These calculated values have been blurred a little, so none is exact.

Modelling Y on Hf's site next to interstitial H in HfZrO4 (Pc, an ordered alloy) with approximate hybrid DFT (HSE06), one finds that the pair binding energy for neutral pair from neutral constituents (positive if bound) is about 5.11 eV.
The table lists the approximate hybrid DFT (HSE06) pair binding energy for neutral pair from neutral constituents (positive if bound) for the Al<sub>Si</sub>–V<sub>O</sub> complex in zircon-type hafnium orthosilicate as 2.76 eV.
Property: pair binding energy for neutral pair from neutral constituents (positive if bound); system: the Te<sub>As</sub>–Te<sub>As</sub> complex in CuAu-type InGaAs<sub>2</sub> (ordered alloy); approximate hybrid DFT (HSE06) value: -0.71 eV.
For the pair binding energy for neutral pair from neutral constituents (positive if bound) for the C<sub>O</sub>–Ga<sub>In</sub> complex in cubic indium sesquioxide, the approximate hybrid DFT (HSE06) value is about 0.71 eV.
In this work, the pair binding energy for neutral pair from neutral constituents (positive if bound) for the V<sub>O</sub>–H<sub>i</sub> complex in rutile (titania) (remark: sensitive to the host's soft mode; the atom fills the vacancy) at the approximate hybrid DFT (HSE06) level is about 0.97 eV.
For Si on As's site next to a vacancy of Ga in zinc-blende GaAs (F-43m) (remark: Si_As–v_Ga(0) can rearrange into a lower defect; Si_As–v_Ga can rearrange into a lower defect; v_Ga can rearrange into a lower defect), we find the approximate hybrid DFT (HSE06) pair binding energy for neutral pair from neutral constituents (positive if bound) to be about 1.28 eV.
The approximate hybrid DFT (HSE06) result for the pair binding energy for neutral pair from neutral constituents (positive if bound) of Ga on Zn's site next to Hf on In's site in InGaZnO4 (P2/m, an ordered alloy) is -0.2 eV.
Modelling the Al<sub>La</sub>–Sr<sub>La</sub> complex in hexagonal lanthanum(III) oxide with approximate hybrid DFT (HSE06), one finds that the pair binding energy for neutral pair from neutral constituents (positive if bound) is about 0.98 eV.
According to approximate hybrid DFT (HSE06), the pair binding energy for neutral pair from neutral constituents (positive if bound) for the Al<sub>Zn</sub>–Al<sub>Zn</sub> complex in zincblende zinc(II) sulfide (F-43m) equals about 0.59 eV.
Turning to the Re<sub>Mo</sub>–V<sub>S</sub> complex in 2H-molybdenum(IV) sulfide (remark: the donor level of Re_Mo is probably too deep), the approximate hybrid DFT (HSE06) pair binding energy for neutral pair from neutral constituents (positive if bound) amounts to 1.5 eV.
Applied to the Si<sub>As</sub>–H<sub>i</sub> complex in cubic boron arsenide (F-43m), approximate hybrid DFT (HSE06) gives the pair binding energy for neutral pair from neutral constituents (positive if bound) as about 2.4 eV.
The approximate hybrid DFT (HSE06) data give the pair binding energy for neutral pair from neutral constituents (positive if bound) for Al on Y's site next to interstitial H in cubic Y2O3 (Ia-3) as about 0.12 eV.
In the case of B on Si's site next to Ge on Si's site in 4H-SiC (P63mc), the pair binding energy for neutral pair from neutral constituents (positive if bound) from approximate hybrid DFT (HSE06) is about -0.2 eV.
With exchange and correlation described by approximate hybrid DFT (HSE06), the pair binding energy for neutral pair from neutral constituents (positive if bound) for the Cd<sub>In</sub>–Sn<sub>In</sub> complex in indium(III) phosphide is 1.3 eV.
The table lists the approximate hybrid DFT (HSE06) pair binding energy for neutral pair from neutral constituents (positive if bound) for the Al<sub>Zn</sub>–Cl<sub>Te</sub> complex in zinc telluride (remark: the host may rearrange around Al_Zn–Cl_Te(0); Al_Zn–Cl_Te can rearrange into a lower defect) as 1.6 eV.
At the approximate hybrid DFT (HSE06) level, the pair binding energy for neutral pair from neutral constituents (positive if bound) for the N<sub>O</sub>–Sc<sub>Zr</sub> complex in m-zirconium oxide (remark: N_O–Sc_Zr(0) is lower with its parts further apart) is 2.0 eV.
